These calculated values have been blurred a little, so none is exact

* α-Al2O3 (space group R-3c), N_O-Zn_Al pair: approximate HSE06 charge-conserving binding energy for N_O(+1) + Zn_Al(-1) → N_O–Zn_Al(0) 0.8 eV
* monoclinic HfO2, Sc_Hf-Li_i pair: approximate HSE06 (remark: the host may rearrange around Sc_Hf(+1)) binding energy evaluated at the host's own trapped hole's level 0.27 eV
* monoclinic ZrO2, Ge on Zr's site next to Sr on Zr's site: approximate HSE06 (remark: the host may rearrange around Ge_Zr–Sr_Zr(0); the host may rearrange around Sr_Zr(0)) pair binding energy at total charge 0 1.03 eV
* Hf0.5Zr0.5O2 in hafnia's polar orthorhombic form, with Hf and Zr in alternate (001) planes, Si on Hf's site next to W on Hf's site: approximate HSE06 stabilization energy of the pair in Si_Hf(0) + W_Hf(+1) → Si_Hf–W_Hf(+1) 0.28 eV
* 2H-AlN, Sc_Al-V_N pair: approximate HSE06 fixed-charge binding energy for Sc_Al(0) + v_N(+3) → Sc_Al–v_N(+3) 0.52 eV
* wurtzite BeO, nearest-neighbour configuration of the Li-on-Be substitution and Li occupying one Be site: approximate HSE06 defect-pair binding energy for Li_Be(-1) + Li_Be(-1) → Li_Be–Li_Be(-2) -1.41 eV
* β-Ga2O3, nearest-neighbor pair of interstitial Ga and a S_O substitution: approximate HSE06 binding energy associated with S_O(0) + Ga_i(+1) → S_O–Ga_i(+1) 0.61 eV
* α-quartz SiO2, 1NN complex of P occupying one Si site with a single Sn atom replacing Si: approximate HSE06 binding energy (positive if they attract) (P_Si(+1) + Sn_Si(0) → P_Si–Sn_Si(+1)) 0.6 eV
* α-Ge, In on Ge's site next to a vacancy of Ge: approximate HSE06 defect-pair binding energy for In_Ge(-1) + v_Ge(-2) → In_Ge–v_Ge(-3) 1.02 eV
* 4H-SiC, complex of a V_Si vacancy and a vacant Si site: approximate HSE06 (remark: v_Si–v_Si(-1) can rearrange into a lower defect; the host may rearrange around v_Si–v_Si(-1); v_Si can rearrange into a lower defect) energy released by the reaction v_Si(-1) + v_Si(0) → v_Si–v_Si(-1) 0.43 eV
* zinc-blende GaP, N on P's site next to N on P's site: approximate HSE06 binding energy associated with N_P(0) + N_P(0) + e⁻ → N_P–N_P(-1) 0.18 eV
* tetragonal SrTiO3 (space group I4/mcm), Nb occupying one Ti site paired with a single F atom replacing O at nearest-neighbour distance: approximate HSE06 (remark: sensitive to the host's soft mode; the perfect host can distort, which the reference lacks) binding energy for F_O(+1) + Nb_Ti(+1) → F_O–Nb_Ti(+2) -0.66 eV